Machine-learning estimates, not calculations

[ML-estimated r2SCAN+rVV10] P4₂/mnm IrO₂ (110) grown on F4̄3m CdTe (110) (remark: this method failed a lab check: work of separation): work of separation = 1.41 J/m²
[ML-estimated r2SCAN+rVV10] Pm3̄m ZrRu (111) grown on Pa3̄ RuTe₂ (111) (remark: this method failed a lab check: work of separation): work of separation = 3.28 J/m²
[ML-estimated r2SCAN+rVV10] Pm-3m ScPt3(110) on Pnma LaScO3(001) (remark: this method failed a lab check: work of separation): work of separation = 2.09 J/m²
[ML-estimated r2SCAN+rVV10] Pm3̄m MgAg (100) grown on Fm3̄m Li₃Sb (111) (remark: this method failed a lab check: work of separation): work of separation = 1.05 J/m²
[ML-estimated r2SCAN+rVV10] Pm3̄m SrHg (100) grown on P6₃/mmc Mg (0001): work of separation = 1.49 J/m²
[ML-estimated r2SCAN+rVV10] PtCoO₂ (011̄2)/Al (111) interface (remark: this method has passed no lab check, and failed one on pairs that react): work of separation = 2.72 J/m²
[ML-estimated r2SCAN+rVV10] P4/mmm MnIr(112) on F-43m SiC(110) (remark: this method failed a lab check: work of separation): work of separation = 3.4 J/m²
[ML-estimated r2SCAN+rVV10] P4/mmm FePt (101) grown on C2/m In₂Si₂O₇ (110) (remark: this method failed a lab check: work of separation): work of separation = 1.35 J/m²
[ML-estimated r2SCAN+rVV10] Pa3̄ PdAs₂ (110) grown on I4/mcm Ta₅Ge₃ (110): work of separation = 3 J/m²
[ML-estimated r2SCAN+rVV10] I4/mmm ZrAl₃ (001) grown on Fm3̄m Co₂MnSi (110): work of separation = 3.52 J/m²
[ML-estimated r2SCAN+rVV10] Si-terminated CoSi (111)/Ca (001) interface (remark: this method has passed no lab check, and failed one on pairs that react): work of separation = 2.67 J/m²
[ML-estimated r2SCAN+rVV10] Fm3̄m Ag (111) grown on Pm3̄m CuAu₃ (110): work of separation = 2.24 J/m²